Estimated by a model fitted to DFT

GaP, complex formed by phosphorus-site selenium and vanadium in an interstitial position by estimated HSE06 hybrid DFT (remark: shallow levels aren't counted) → (+1/0) level relative to the valence band maximum 2.01 eV
monoclinic HfO2, single Na atom replacing Hf directly beside the Mg_Hf substitutional defect by ML-estimated HSE06 → binding energy (positive if they attract) (Mg_Hf(0) + Na_Hf(0) → Mg_Hf–Na_Hf(0)) 1.16 eV
zircon-type HfSiO4, Be on the Si site next to a K interstitial by estimated HSE06 (remark: shallow levels aren't counted) → +2/+1 transition level relative to the CBM (downward) 7.11 eV
ZnTe (F-43m), Si substituting for Zn beside substitutional Mo on the Zn sublattice by estimated HSE06 (remark: shallow levels aren't counted) → charge transition level (+2/0) below the conduction band minimum 1.04 eV
HfZrO4 (Pc), Br occupying one O site and Na occupying one Zr site on neighbouring sites, an ordered alloy by surrogate HSE06 → fixed-charge binding energy for Br_O(+1) + Na_Zr(-1) → Br_O–Na_Zr(0) 1.59 eV
zinc-blende SiGe (F-43m), substitutional Be on the Ge site adjacent to the Sn_Ge substitutional defect, an ordered alloy by estimated HSE06 → complex binding energy for total charge -2 0.04 eV
In2O3 (Ia-3), migration of interstitial Cr, bixbyite, charge +2 by surrogate r2SCAN → migration barrier 1.08 eV
diamond cubic Si (Fd-3m), Ge_Si-Mn_i pair by ML-HSE06 → binding energy (positive if they attract) (Ge_Si(0) + Mn_i(+1) → Ge_Si–Mn_i(+1)) 0.05 eV